Estimated by a model fitted to DFT

Crystal; Method; Remark; Work of separation [J m-2]
Pm-3m PrCd(111) on Pm-3m VIr3(110); ML-r²SCAN+rVV10; -; 3.99
Zr(0001)/Re-terminated ReB₂(0001); ML-r²SCAN+rVV10; this method has passed no lab check, and failed one on pairs that react; 4.84
Pnma La₂TiO₅(100)/Cmcm DyCl₃(001) stack; ML-r²SCAN+rVV10; -; 0.81
Fm-3m Fe₃Si(111)/Cmcm BaZnOS(011) stack; ML-r²SCAN+rVV10; this method failed a lab check: work of separation; 1.89